Surrogate-model predictions

Calculations on the Ca (111)/lithiophosphate-type Li3PO4 (110) interface with surrogate r²SCAN+rVV10 (remark: this method failed a lab check: a work of adhesion's change between two substrates) yield a work of separation of 0.48 J/m².
Calculations on the orthorhombic ZrO2 (100)/rhombohedral MgPdF6 (01-12) interface with surrogate r²SCAN+rVV10 yield a work of separation of 1.24 J/m².